Output of a DFT surrogate for known or invented materials (not simulated directly).

| compound | space group | case | functional | ionization potential [eV] |
|---|---|---|---|---|
| Sb4 Sr4 Zr1 | P4<sub>2</sub>/nmc | (100)-oriented surface, from the bulk band edges | ML-r2SCAN+rVV10 | 4.05 |
| bismuth indate (BiInO<sub>3</sub>) | C2/c | (310)-oriented surface, from the bulk band edges | ML-r²SCAN | 6.29 |
| BAg(SeO4)2 | P-1 | (010) surface, from the bulk band edges | ML-HSE | 8.79 |
| F6 Mo1 Na1 | R-3 | (11-20)-oriented surface, from the bulk band edges | ML-r2SCAN+U | 7.52 |
| As1 Ca1 Fe1 O5 | P-1 | (1-10)-oriented surface, from the bulk band edges | ML-r²SCAN | 7.13 |
| F8 Rb2 U1 | Imm2 | (100)-oriented surface, from the bulk band edges | ML-HSE | 9.60 |
| Bi2 Cs1 F5 O5 Po2 | P2<sub>1</sub>/c | (011)-oriented surface, from the bulk band edges | ML-HSE | 6.40 |
| antimony pentoxide (Sb<sub>2</sub>O<sub>5</sub>) | C2/c | (100)-oriented surface, from the bulk band edges | ML-HSE | 9.01 |